Estimated by a model fitted to DFT

Compound; Theory; Remark; Work of separation W_sep [J m-2]
R-3m B6P(0001) on Pna21 ZnCl2(110); ML-r2SCAN+rVV10; -; 1.41
RbHgF3 (110) with a V3Si (110) overlayer; ML-r2SCAN+rVV10; this method failed a lab check: work of separation; 3.87
LaFeO3 (100) with a SrTiO3 (110) overlayer; ML-r2SCAN+rVV10; -; 2.91
ScSe (100) with a CoB (210) overlayer; ML-r2SCAN+rVV10; -; 2.38
Ag (100) with a Sn (110) overlayer; ML-r2SCAN+rVV10; -; 1.65
BAs (111)A with a NaYS2 (0001) overlayer; ML-r2SCAN+rVV10; -; 0.33
Pm-3m SrMg(100) on Fd-3m Ti2C(110); ML-r2SCAN+rVV10; -; 2.37
Fm-3m CoSi2(110) on F-43m Li2AgSb(110); ML-r2SCAN+rVV10; this method failed a lab check: work of separation; 1.67
Ir3Si (101) with an Yb (110) overlayer; ML-r2SCAN+rVV10; -; 2.92
I4/mcm Ta2Ni(110) on Pm-3m HoRh(110); ML-r2SCAN+rVV10; -; 3.91
P63/mmc Hf(10-11) on R32 Ni3Se2(11-20); ML-r2SCAN+rVV10; -; 4.29
LaSF (101) with a tetragonal BaTiO3 (100) overlayer; ML-r2SCAN+rVV10; -; 1.21
PbClF (001) with a BaSiF6 (11-20) overlayer; ML-r2SCAN+rVV10; -; 0.23
Fm-3m Cu(110) on R-3m Bi4Te3(10-11); ML-r2SCAN+rVV10; this method failed a lab check: work of separation; 1.74
ZnCN2 (110) with a CaZnF4 (101) overlayer; ML-r2SCAN+rVV10; -; 0.98
Ni (110) with a NbIr3 (100) overlayer; ML-r2SCAN+rVV10; -; 4.94
Fm-3m Ir(100) on R-3m CsICl2(01-12); ML-r2SCAN+rVV10; this method failed a lab check: work of separation; 1.48
CaF2 (111) with a Pt (111) overlayer; ML-r2SCAN+rVV10; this method failed a lab check: work of separation; 0.52
ThSe (100) with a LaRu2 (100) overlayer; ML-r2SCAN+rVV10; -; 2.23
LuIr2 (111) with a Tm (10-10) overlayer; ML-r2SCAN+rVV10; -; 4.33
Ru (0001) bonded to LaAlO3 (11−20); ML-r2SCAN+rVV10; this method failed a lab check: a work of adhesion's change between two substrates; 1.46
Pm-3m SmRh(100) on P4/nmm LaOF(101); ML-r2SCAN+rVV10; this method failed a lab check: work of separation; 1.36
Zr3O (0001) with a RhTe (10-10) overlayer; ML-r2SCAN+rVV10; -; 3.24
Ba (110) bonded to ZnWO4 (010); ML-r2SCAN+rVV10; this method failed a lab check: a work of adhesion's change between two substrates; 1.45